Surrogate-model predictions

formula, method, separation work [J m⁻²]
film of VNi3 (001) on VRh3 (100), estimated r2SCAN+rVV10, 5.41